Machine-learning estimates, not calculations

At the ML-predicted r2SCAN+rVV10 level, cubic Ar(111)/t-ZrO2(101) shows an ideal work of separation of 0.19 J m⁻².

According to ML-predicted r2SCAN+rVV10, cubic SnTe(100)/rhombohedral NaRhO2(10-14) has an ideal work of separation of 1.04 J m⁻².

At the ML-predicted r2SCAN+rVV10 level, MgCu2-type YPt2(111)/rhombohedral TlSbTe2(0001) (remark: this method failed a lab check: work of separation) shows an ideal work of separation of 1.27 J m⁻².

According to ML-predicted r2SCAN+rVV10, cubic NdB6(111)/cubic AlAs(110) (remark: this method failed a lab check: work of separation) has an ideal work of separation of 0.86 J m⁻².